Surrogate-model predictions

## GaN (P63mc), chlorine hopping via vacancies, wurtzite, on N's site, paired with a vacancy of N, charge +3
ML-predicted r2SCAN results
rate-limiting migration barrier: 3.9 eV

## GaP (F-43m), C_P + V_P complex, q = +2, zinc-blende
surrogate HSE06 results
migration enthalpy: 2.49 eV

## GeO2 (P3121), C_O with a neighbouring V_O in charge state +2, α-quartz
ML-predicted r2SCAN results
long-range migration barrier: 2.76 eV

## ZrO2 (P21/c), migration of interstitial boron, monoclinic, charge -1
ML-estimated r2SCAN results
migration enthalpy: 1.75 eV

## 3C-SiC, Nb_C–V_C pair [+1]
surrogate HSE06 results
long-range migration barrier: 6.31 eV

## Ta (Im-3m), Te on the Ta site paired with a Ta vacancy, bcc
ML-estimated r2SCAN results
kinetic barrier to long-range diffusion: 1.12 eV

## anatase TiO2, Ti-site Y with an adjacent Ti vacancy [-5]
surrogate r2SCAN results
migration barrier: 2.41 eV

## SnO, Pt atom at an interstitial site [+2], tetragonal
ML-predicted r2SCAN results
migration barrier: 1.13 eV

## Ga2O3 (C2/m), Ag_i in charge state +2, β-phase
ML-estimated r2SCAN results
rate-limiting migration barrier: 0.3 eV

## LaAlO3, Sb interstitial, q = +5, rhombohedral
ML-estimated HSE06 results
migration barrier: 2.94 eV

## HfO2 (Pca21), cobalt migration by the interstitial mechanism, polar orthorhombic, charge +2
ML-r2SCAN results
migration barrier: 2.76 eV

## zinc-blende CdTe, +2 state of interstitial Sb
ML-estimated r2SCAN results
rate-limiting migration barrier: 0.71 eV